1. LaY$_2$Sc$_7$Cu$_8$Pt$_8$ in P$\bar{4}$m2: ML-r2SCAN meta-GGA formation energy -0.8 eV/atom